Crystal, Functional, Remark, Tensile modulus [GPa]
"amorphous Ge–Te–S (9 at.% Ge, 82 at.% Te and 9 at.% S)", ML-r2SCAN+rVV10, a learned potential made the glass, 19
amorphous Co31Cu51Fe15Ta3, ML-r2SCAN meta-GGA, a learned potential made the glass; the modulus is about 15% above a fully relaxed glass's, 119
amorphous Hf65Y21Al14 oxynitride with 17% N, ML-r2SCAN+rVV10, a learned potential made the glass, 144
amorphous Sb15S6Se79, ML-r2SCAN+rVV10, a learned potential made the glass, 14
"amorphous SiN (atomic ratio Si:N = 54:46, 2.971 g/cm3)", ML-r2SCAN+rVV10, a learned potential made the glass, 232
"amorphous Si–As–Te (15 at.% Si, 38 at.% As and 47 at.% Te)", ML-r2SCAN+rVV10, a learned potential made the glass, 20
amorphous TiAlZrOx (Ti:Al:Zr = 37:33:30), ML-r2SCAN+rVV10, a learned potential made the glass, 138
"amorphous As–Te–Se (5 at.% As, 65 at.% Te and 30 at.% Se)", ML-r2SCAN+rVV10, a learned potential made the glass, 18
amorphous TiSrOx (Ti:Sr = 68:32), ML-r2SCAN+rVV10, a learned potential made the glass, 88
"amorphous Co–Zr–Fe–B (65 at.% Co, 22 at.% Zr, 10 at.% Fe and 3 at.% B)", ML-r2SCAN meta-GGA, a learned potential made the glass; the modulus is about 15% above a fully relaxed glass's, 130
amorphous Si40Zr26Co23K11 oxynitride with 44% N, ML-r2SCAN+rVV10, a learned potential made the glass, 108
amorphous Ag15Se85, ML-r2SCAN+rVV10, a learned potential made the glass, 20
"amorphous Al–Ge–Se (17 at.% Al, 22 at.% Ge and 61 at.% Se)", ML-r2SCAN+rVV10, a learned potential made the glass, 24
amorphous ZrSiNaOx (Zr:Si:Na = 50:37:13), ML-r2SCAN+rVV10, a learned potential made the glass, 90
"amorphous Si-Ti-Ca-O-N (cation ratio Si:Ti:Ca = 63:33:4, N/(N+O) = 0.31)", ML-r2SCAN+rVV10, a learned potential made the glass, 117
"amorphous Zr–Hf (73 at.% Zr and 27 at.% Hf, 3.440 g/cm3)", ML-r2SCAN+rVV10, a learned potential made the glass, 146